Machine-learning estimates, not calculations

4H-SiC, vanadium incorporated on the Si sublattice adjacent to Zn incorporated on the Si sublattice by estimated HSE06 (remark: shallow levels aren't counted) → transition level ε(-2/-1) measured from the VBM 2.06 eV
GaN, Mn-Ti pair (Mn_Ga–Ti_Ga) by surrogate HSE06 (remark: shallow levels aren't counted) → transition level ε(+1/+2) measured from the VBM 0.38 eV
cubic In2O3, Ga-Mn pair (Ga_In–Mn_In) by estimated HSE06 (remark: shallow levels aren't counted) → transition level ε(+1/+2) measured from the VBM 0.55 eV
HfO2 in Pca21, C on O's site next to interstitial Cr by ML-predicted HSE06 (remark: shallow levels aren't counted) → transition level ε(-1/0) measured from the VBM 3.86 eV
2H-WS2 in P63/mmc, In on W's site next to Si on W's site by ML-predicted HSE06 (remark: shallow levels aren't counted) → transition level ε(-3/-2) measured from the VBM 1.12 eV
beta-Si3N4, Mg-Na pair (Mg_Si–Na_Si) by estimated HSE06 (remark: shallow levels aren't counted) → transition level ε(0/+1) measured from the VBM 0.46 eV
zinc-blende Si0.5Ge0.5, Sn-Cr pair (Sn_Ge–Cr_i), ordered mixed crystal by ML-predicted HSE06 (remark: shallow levels aren't counted) → transition level ε(+1/+2) measured from the VBM 0.11 eV
h-BN in P63/mmc, Mg on B's site next to Ti on B's site by ML-predicted HSE06 (remark: shallow levels aren't counted) → transition level ε(0/+1) measured from the VBM 1.22 eV
alpha-BeO, Hf-Se pair (Hf_Be–Se_O) by ML-HSE06 (remark: shallow levels aren't counted) → transition level ε(+3/+4) measured from the VBM 0.13 eV
zinc-blende InP in F-43m, As on In's site next to Mg on In's site by estimated HSE06 (remark: shallow levels aren't counted) → transition level ε(0/+1) measured from the VBM 0.87 eV
ceria (CeO2) in Fm-3m, In on Ce's site next to interstitial F by estimated HSE06 (remark: shallow levels aren't counted) → transition level ε(-2/0) measured from the VBM 1.34 eV
AlAs, Ni-S pair (Ni_Al–S_As) by ML-HSE06 (remark: shallow levels aren't counted) → transition level ε(0/+1) measured from the VBM 0.13 eV
ordered Hf0.5Zr0.5O2 in Pc, Lu-Mn pair (Lu_Zr–Mn_Hf), ordered mixed crystal by ML-predicted HSE06 (remark: shallow levels aren't counted) → transition level ε(+1/+2) measured from the VBM 0.52 eV
CuAu-type In0.5Ga0.5As, C-Cr pair (C_As–Cr_i), ordered mixed crystal by ML-predicted HSE06 (remark: shallow levels aren't counted) → transition level ε(0/+1) measured from the VBM 0.43 eV
alpha-Al2O3 in R-3c, Ti-Co pair (Ti_Al–Co_i) by surrogate HSE06 (remark: shallow levels aren't counted) → transition level ε(+3/+4) measured from the VBM 0.54 eV
MgO, Al-P pair (Al_Mg–P_Mg) by surrogate HSE06 (remark: shallow levels aren't counted) → transition level ε(0/+2) measured from the VBM 4.85 eV